Surrogate-model predictions

ML-estimated HSE06 run on ferroelectric orthorhombic HfO2, Ag atom occupying a Hf site paired with Sc on the Hf site (remark: shallow levels aren't counted) finished: -2/-3 level relative to the VBM = 1.9 eV
ML-predicted HSE06 run on monoclinic ZrO2, interstitial Cr next to interstitial Cr finished: binding energy of the complex formed via Cr_i(+1) + Cr_i(+1) → Cr_i–Cr_i(+2) = 0.34 eV
estimated HSE06 run on HfSiO4 (I41/amd), nearest-neighbour configuration of substitutional Fe on the Hf site and substitutional Si on the Hf site (remark: shallow levels aren't counted) finished: ε(-1/-2) referenced to the valence band edge = 4.19 eV
surrogate HSE06 run on 3C-SiC (F-43m), complex of the Mg-on-Si substitution and Cl occupying one C site at nearest-neighbour separation finished: binding energy (positive if they attract) (Cl_C(+3) + Mg_Si(-1) → Cl_C–Mg_Si(+2)) = 2.75 eV
ML-estimated HSE06 run on cubic CaF2, W in place of one Ca atom next to an extra, interstitial F atom finished: binding energy associated with W_Ca(+1) + F_i(-1) → W_Ca–F_i(0) = 0.76 eV
estimated HSE06 run on 2H-AlN, nearest-neighbour pair of a single Ge atom replacing Al and the Ta_Al substitutional defect finished: binding energy (positive if they attract) (Ge_Al(+1) + Ta_Al(+2) → Ge_Al–Ta_Al(+3)) = -1.07 eV
surrogate HSE06 run on bixbyite In2O3 (Ia-3), N interstitial with substitutional C on the O site as its nearest neighbour (remark: shallow levels aren't counted) finished: ε(+3/+1) above the valence band maximum = 2.57 eV
surrogate HSE06 run on hexagonal La2O3, complex of Na in place of one La atom and a La vacancy (remark: shallow levels aren't counted) finished: energy of the -3/-5 transition below the conduction band bottom = 3.33 eV
surrogate HSE06 run on α-quartz GeO2, pair made of interstitial vanadium and nitrogen incorporated on the oxygen sublattice finished: pairing energy for N_O^{-} + vanadium_i^{+} ⇌ (N_O–vanadium_i)^{0} (positive = bound) = 1.75 eV
estimated HSE06 run on HfZrO4 (Pc), Ag on Zr's site next to a vacancy of O, an ordered alloy finished: pair binding energy for a Fermi level at the conduction band's bottom = 0.41 eV
ML-estimated HSE06 run on C (Fd-3m), Ge_C substitution next to Nb on the C site finished: energy released by the reaction Ge_C(0) + Nb_C(+1) → Ge_C–Nb_C(+1) = -1.22 eV
surrogate HSE06 run on zinc-blende GaAs, Mn at a site normally held by Ga next to substitutional Se on the As site finished: pair binding energy (Mn_Ga(0) + Se_As(+1) → Mn_Ga–Se_As(+1)) = 0.32 eV
surrogate HSE06 run on β-Ga2O3, Cu atom at an interstitial site beside substitutional Ba on the Ga sublattice finished: binding energy of the pair in charge state +2 = 0.42 eV
estimated r2SCAN run on anatase TiO2, interstitial Co atoms carrying total charge +2 finished: migration barrier = 0.82 eV
ML-predicted r2SCAN run on InGaAs2 (P-4m2), +1 state of the Pd interstitial, ordered zinc-blende finished: migration energy = 0.21 eV
surrogate r2SCAN run on TaC (Fm-3m), vacancy-mediated Lu_Ta (V_Ta partner), rock-salt finished: activation energy for migration = 4.96 eV
surrogate HSE06 run on fluorite CeO2, Ca_Ce-F_O complex finished: binding energy of the -1 complex = 0.57 eV
surrogate HSE run on low quartz (SiO2), vanadium interstitial next to a sulfur atom occupying an oxygen lattice site (remark: shallow levels aren't counted) finished: transition level above valence band (+2/+1) = 3.15 eV
ML-estimated HSE06 run on wurtzite GaN, vacancy of Ga next to interstitial K finished: fixed-charge binding energy (q = -2) = 3.15 eV
estimated HSE06 run on α-Al2O3, complex of a Li atom occupying an Al site and a Co_i interstitial (remark: shallow levels aren't counted) finished: transition level above valence band (-1/-2) = 7.68 eV
ML-HSE06 run on diamond-cubic Ge (Fd-3m), Zn_Ge-V_Ge complex finished: binding energy (positive if they attract) (Zn_Ge(-2) + v_Ge(0) + h⁺ → Zn_Ge–v_Ge(-1)) = 1.28 eV
surrogate HSE06 run on β-Si3N4, 1NN complex of K occupying one Si site with Ge at a site normally held by Si (remark: shallow levels aren't counted) finished: location of ε(-2/-3) above the valence band edge = 2.79 eV
ML-predicted r2SCAN run on ZnS (F-43m), interstitial Cu atom carrying total charge 0, zinc-blende finished: diffusion barrier = 0.41 eV
ML-HSE06 run on zinc-blende ZnSe, oxygen on the selenium site beside magnesium at a zinc site finished: Fermi-level-dependent binding energy at the valence band's top = 0.46 eV
ML-estimated HSE06 run on bulk 2H-MoS2, P at a site normally held by Mo directly beside a single Li atom replacing Mo (remark: shallow levels aren't counted) finished: thermodynamic 0/-1 level above the valence band = 0.3 eV
surrogate HSE06 run on MgO, interstitially diffusing Be carrying total charge 0, rock-salt finished: long-range migration barrier = 1.77 eV
ML-HSE06 run on rutile SnO2 (P42/mnm), nearest-neighbor pair of a tin vacancy and hafnium on the tin site finished: energy lowering upon pairing, Hf_Sn(0) + v_Sn(0) → Hf_Sn–v_Sn(0) = 1.06 eV
estimated r2SCAN run on Y3Al5O12, 0 state of interstitially diffusing Se, garnet finished: hopping barrier for long-range diffusion = 0.74 eV
ML-predicted HSE06 run on bulk hexagonal BN, 1NN complex of substitutional Al on the B site with In substituting for B (remark: shallow levels aren't counted) finished: (+1/0) level measured from the valence band maximum = 0.73 eV
ML-HSE06 run on wurtzite ZnO (P63mc), extra, interstitial Li atom paired with a Ni_i interstitial (remark: shallow levels aren't counted) finished: transition level above valence band (+2/+1) = 1.72 eV
ML-predicted HSE06 run on ZrSiO4 (I41/amd), Cl replacing an O atom beside an As_Zr substitution (remark: shallow levels aren't counted) finished: ε(0/-2) referenced to the valence band edge = 5.18 eV
ML-HSE06 run on diamond cubic Si (Fd-3m), Pd substituting for Si with a single Mn interstitial as its nearest neighbour finished: binding energy associated with Pd_Si(0) + Mn_i(+2) → Pd_Si–Mn_i(+2) = 0.93 eV